Zn3In13Ag4 in P4/mmm by ML-DFT (r2SCAN) => first (lowest) plasmon energy 10.9 eV
Zr4Cr3Cu4Ni in C2/m by ML-DFT (r2SCAN) => first (lowest) plasmon energy 15.0 eV
Ni2TbB2C in I4/mmm, #139 by ML-DFT (r2SCAN) => first (lowest) plasmon energy 17.3 eV
IrLa2SrBa in P4/mmm, #123 by ML-DFT (r2SCAN) => first (lowest) plasmon energy 8.9 eV
V6SnGe5 in Immm, #71 by ML-DFT (r2SCAN) => first (lowest) plasmon energy 18.8 eV
Sn4Au3Rb in P4/mmm, #123 by ML-DFT (r2SCAN) => first (lowest) plasmon energy 11.0 eV
GaRu5Zr2B2 in P4/mbm, #127 by ML-DFT (r2SCAN) => first (lowest) plasmon energy 18.6 eV
Sn2W3V in P4/mmm, #123 by ML-DFT (r2SCAN) => first (lowest) plasmon energy 19.2 eV
In4Ag2Sr in Cmmm, #65 by ML-DFT (r2SCAN) => first (lowest) plasmon energy 10.4 eV
Ag2AlTe in Amm2 by ML-DFT (r2SCAN) => first (lowest) plasmon energy 12.2 eV
Te2Bi3 in Pnna, #52 by ML-r2SCAN+rVV10 => first (lowest) plasmon energy 13.6 eV
HfV4B3N8 in R-3m, #166 by ML-DFT (r2SCAN) => first (lowest) plasmon energy 16.1 eV
Ga2IrY5 in Pbam, #55 by ML-DFT (r2SCAN) => first (lowest) plasmon energy 13.2 eV
Ir2Mg in Pnma, #62 by ML-DFT (r2SCAN) => first (lowest) plasmon energy 18.2 eV
Sr2PtAg3Al4 in P-4m2 by ML-DFT (r2SCAN) => first (lowest) plasmon energy 11.1 eV
Ba2Pd6AlP in R-3m by ML-DFT (r2SCAN) => first (lowest) plasmon energy 10.8 eV
Pt2Zn9La in I41/amd, #141 by ML-DFT (r2SCAN) => first (lowest) plasmon energy 12.7 eV
CuFe6 in R-3m, #166 by ML-DFT (r2SCAN) => first (lowest) plasmon energy 9.4 eV
Ga4MgIn5 in P4/mmm, #123 by ML-DFT (r2SCAN) => first (lowest) plasmon energy 12.2 eV
La3Mg3Ta3Co2Pd2Pt in P2/m by ML-DFT (r2SCAN) => first (lowest) plasmon energy 12.7 eV
RhSrSb2 in P4/nmm, #129 by ML-r2SCAN+rVV10 => first (lowest) plasmon energy 14.0 eV
Ga2Pt2YSr in P4/mmm, #123 by ML-DFT (r2SCAN) => first (lowest) plasmon energy 12.7 eV
PdAg3Sr in Amm2, #38 by ML-DFT (r2SCAN) => first (lowest) plasmon energy 6.9 eV
Ni2Ca3Si4 in P-4, #81 by ML-DFT (r2SCAN) => first (lowest) plasmon energy 14.7 eV